Approximate values from a learned model for possibly hypothetical materials:

BaSc3Cu (space group I4mm)
functional: ML-DFT (r2SCAN)
ρλ along the most favorable axis: 22.8 ×10⁻¹⁶ Ω m²

Nd-Ni-Sn compound Nd2Ni2Sn (space group P4/mbm)
functional: ML-DFT (r2SCAN)
ρλ along the most favorable axis: 12.2 ×10⁻¹⁶ Ω m²

Ta3W2Zn2 (space group C2/m)
functional: ML-DFT (r2SCAN)
ρλ along the most favorable axis: 11.6 ×10⁻¹⁶ Ω m²

titanium nitride (Ti5N4) (space group P-3m1)
functional: ML-DFT (r2SCAN)
ρλ along the most favorable axis: 12.8 ×10⁻¹⁶ Ω m²

Y-Sc-Rh compound YSc4Rh5 (space group P4/mmm)
functional: ML-DFT (r2SCAN)
ρλ along the most favorable axis: 15.8 ×10⁻¹⁶ Ω m²

Ni-Cu-In compound NiCuIn2 (space group Imm2)
functional: ML-DFT (r2SCAN)
ρλ along the most favorable axis: 8.9 ×10⁻¹⁶ Ω m²

V-Al-Ni compound V5Al6Ni (space group Immm)
functional: ML-DFT (r2SCAN)
ρλ along the most favorable axis: 20.1 ×10⁻¹⁶ Ω m²

CsUS2 (space group R-3m)
functional: ML-r2SCAN+rVV10
ρλ along the most favorable axis: 100 ×10⁻¹⁶ Ω m²

Ir-Zn-Ag compound Ir6Zn5Ag (space group Immm)
functional: ML-DFT (r2SCAN)
ρλ along the most favorable axis: 7.1 ×10⁻¹⁶ Ω m²

Sc13Os3Br16 (space group Pnnm)
functional: ML-r2SCAN+rVV10
ρλ along the most favorable axis: 52.7 ×10⁻¹⁶ Ω m²

Zr-Fe-Ni compound Zr8FeNi3 (space group C222)
functional: ML-DFT (r2SCAN)
ρλ along the most favorable axis: 15.6 ×10⁻¹⁶ Ω m²

Sr2Au4InZn3 (space group P-4m2)
functional: ML-DFT (r2SCAN)
ρλ along the most favorable axis: 12.6 ×10⁻¹⁶ Ω m²